Machine-learning estimates, not calculations

Within surrogate r2SCAN+rVV10, the Al(001)–YSi(010) (CrB structure) interface (remark: this method has passed no lab check, and failed one on pairs that react) is found to have a work of separation of 1.81 J/m².